Surrogate-model predictions (not simulated directly)

hexagonal V<sub>5</sub>Si<sub>3</sub>C(21-32) slab in #193 | ML-r2SCAN | work function: 4.28 eV
monoclinic BaCdInF<sub>7</sub> in #15, interchange of one Cd atom and one In atom, charge: 0 | ML-r2SCAN | energy to exchange two nearby atoms: 0.54 eV
MnSb2O5 in Cmcm, (010) surface | ML-r²SCAN+U | ionization potential: 5.46 eV
Bi3IrS6 in P21/m | ML-HSE06 | electronic permittivity: 11.0
Pt(111) on top of MgO(001) (rock salt structure) | ML-r²SCAN+rVV10 with HSE06 band edges | electron barrier: 4.45 eV
Cu2Sn(SH)6 in R-3 | ML-r²SCAN+rVV10 | energy of formation: -0.27 eV per atom
amorphous In65Sn15W13Si7 oxide | ML-r2SCAN (remark: a learned potential made the glass) | static dielectric constant: 15.4
junction between LaScO<sub>3</sub> and K<sub>0.5</sub>Ag<sub>0.5</sub>TaO<sub>3</sub> grown on BaTiO<sub>3</sub>(001) | an ML model of a dielectric-dependent hybrid+SOC (remark: this method failed a lab check) | hole barrier from the first layer into the second: -0.20 eV
junction between Ca<sub>0.5</sub>Pb<sub>0.5</sub>TiO<sub>3</sub> and KTa<sub>0.75</sub>Nb<sub>0.25</sub>O<sub>3</sub> grown on Ba<sub>0.5</sub>Pb<sub>0.5</sub>Hf<sub>0.5</sub>Ti<sub>0.5</sub>O<sub>3</sub>(001) | an ML model of a dielectric-dependent hybrid+SOC (remark: this method failed a lab check) | hole barrier from the first layer into the second: 1.06 eV
RhSbAs in P21/c, Rh vacancy | ML-r²SCAN with HSE06 band edges (remark: further charges may be stable) | transition level above valence band (0/-1): 0.29 eV
trigonal La<sub>2</sub>ZnAu<sub>3</sub>Sn<sub>2</sub> in #156 | ML-r2SCAN | energy of formation: -0.71 eV per atom
AlGaN<sub>2</sub>(0001) covered by TiAl | ML-r2SCAN | interface energy: -0.55 J/m²